Estimates for ideal, clean interfaces

| Formula | Functional | Remark | Result |
|---|---|---|---|
| tetragonal CoSn2 (110)/3C-Ag (110) interface | estimated r²SCAN+rVV10 | - | separation work 1.83 J/m² |
| I4/mmm NbGa3(001) on I4/mcm TlInSe2(211) | estimated r²SCAN+rVV10 | this method failed a lab check: work of separation | separation work 1.09 J/m² |
| cubic ScS (100)/CsCl-type HoMg (100) interface | estimated r²SCAN+rVV10 | - | separation work 1.86 J/m² |
| C2/c BiVO4(010) on Fm-3m RbCl(100) | estimated r²SCAN+rVV10 | - | separation work 0.32 J/m² |
| body-centered cubic K (110)/cubic BaF2 (110) interface | estimated r²SCAN+rVV10 | this method failed a lab check: work of separation | separation work 0.33 J/m² |
| hexagonal Mg (10-11)/cubic Rb2Te (111) interface | estimated r²SCAN+rVV10 | this method failed a lab check: work of separation | separation work 0.28 J/m² |
| Fddd TiSi2(010) on Fm-3m Pt(111) | estimated r²SCAN+rVV10 | - | separation work 4.95 J/m² |
| Pt (001) on top of TiO2-terminated BaTiO3 (001) | estimated r²SCAN+rVV10 | this method failed a lab check: a work of adhesion's change between two substrates | ideal work of separation (W_sep) 1.49 J/m² |
| Pnma Pd3B(110) on Pnma Ni2Si(100) | estimated r²SCAN+rVV10 | - | separation work 3.55 J/m² |
| TiSi2 (010) (Cmcm)/cubic RbBr (100) interface | estimated r²SCAN+rVV10 | this method failed a lab check: work of separation | separation work 0.51 J/m² |
| Fd-3m ZnRh2O4(110) on Imma BaPbO3(001) | estimated r²SCAN+rVV10 | - | separation work 2.74 J/m² |
| Ba (110) on top of ε-TaN-structured TaN (11−20) | estimated r²SCAN+rVV10 | this method has passed no lab check, and failed one on pairs that react | ideal work of separation (W_sep) 1.99 J/m² |
| orthorhombic CuSe2 (010)/orthorhombic CaNb2O4 (010) interface | estimated r²SCAN+rVV10 | this method failed a lab check: work of separation | separation work 1.38 J/m² |
| P6/mmm TaB2(0001) on P-3m1 Rb2PtC2(10-10) | estimated r²SCAN+rVV10 | this method failed a lab check: work of separation | separation work 0.83 J/m² |
| I-42d MgSiAs2(110) on P4bm Ba2TiSi2O8(100) | estimated r²SCAN+rVV10 | - | separation work 1.06 J/m² |
| cubic BaO (100)/trigonal AgScSe2 (10-12) interface | estimated r²SCAN+rVV10 | - | separation work 0.88 J/m² |